Surrogate-model predictions

Crystal  Symmetry  Case  Functional  Migration barrier [eV]
SiC  F-43m  interstitial Mo diffusion, 3C, charge +3  ML-estimated r2SCAN  2.63